# Estimates from a network trained on simulations for real and hypothetical materials (not first-principles results)

With ML-HSE06 on a learned potential's paths, we obtain for interstitial P (P_i) diffusion in Ca5 P6 Sn2 [Pbam, No. 55] (path: the easiest) an E_mig of 0.9 eV.
With an ML model of a dielectric-dependent hybrid with spin–orbit coupling, we obtain for the β-AlxIn1−xGaO3 (x = 0.75)–β-Al0.5In0.25Ga1.25O3 heterointerface (substrate: β-Al1.25Ga0.75O3(010)) (remark: this method failed a lab check) a conduction-band offset (β-Al0.5In0.25Ga1.25O3 minus β-Al0.75In0.25GaO3) of -0.3 eV.